Neither calculated nor measured, every value below is a machine-learned model's estimate of what the named method would find. Some random noise has been added.

In ML-estimated r2SCAN, the relaxed work of separation associated with Cu(001) on MgB2(10-11) (aluminium diboride structure) with P at a dose of 6.2e14 cm^-2 between them (remark: not checked against measurements) is 2.0 J/m².
The short answer is that the ML-estimated r2SCAN+rVV10 relaxed separation energy per unit area for La(111) in contact with rock salt-type TaC(110) across an interface containing an amount of Cl equivalent to 1.43 ML (remark: this method has passed no lab check, and failed one on pairs that react) is 2.0 J/m2.
With ML-estimated r2SCAN, the relaxed interfacial work of separation for the V(110)/rhombohedral perovskite-type LaAlO3(11-20) junction incorporating 8.7 Ti atoms per square nanometre (remark: not checked against measurements) is 2.1 J/m².
For an extra Pt atom between lattice sites at an interface site in the IrSi (MnP type)/SiGe(110) stack (remark: an idealized interface), the solute segregation energy (energy with the dopant at its preferred interface site less that with it in the semiconductor) expected from ML-estimated r2SCAN is about -1.6 eV.
Here the pairing energy (isolated neutral defects minus neutral pair, positive if bound) for Ni at a site normally held by Ga immediately neighbouring a vacancy left by a missing In atom in In0.5Ga0.5As, with In and Ga in alternate (001) planes (the real alloy is mostly random) is given by ML-estimated HSE06 as about -0.11 eV.
Turning to interstitial Ru at the Si(110) face beneath a layer of La (fcc) (remark: an idealized interface), the ML-estimated r2SCAN solute segregation energy (energy with the dopant at its preferred interface site less that with it in the semiconductor) amounts to -2.44 eV.
For an extra Cu atom between lattice sites and an interstitial C atom on neighbouring sites in AlAs, the binding energy (separated minus paired, all defects neutral) expected from ML-estimated HSE06 is 1.99 eV.
With ML-estimated r2SCAN, the minimum segregation energy (interface minus semiconductor interior, at the most favourable site) for ZrMo2 on Si(001) with a single N interstitial at the interface (remark: an idealized interface) is -2.20 eV.
The ML-estimated HSE06 pair dissociation energy (energy needed to split the neutral pair into isolated neutral defects) for one Ta atom in an interstitial position adjacent to Nb occupying one In site in bixbyite In2O3 is -0.6 eV.
The table lists the ML-estimated r2SCAN segregation energy (minimum dopant energy over interface sites minus its energy within the semiconductor) for the Ta2C/Si(001) interface with a single Sc interstitial (remark: an idealized interface) as -2.3 eV.
Using ML-estimated HSE06, we find that the pair dissociation energy (energy needed to split the neutral pair into isolated neutral defects) for the nearest-neighbour configuration of substitutional Re on the Si site and the Au-on-Si substitution in SiGe is 0.3 eV.
